Surrogate-model predictions

compound	method	work of separation [J/m²]
MnAl (001) [P4/mmm] on top of ZrTe (11-20) [P-6m2]	estimated r²SCAN+rVV10	2.32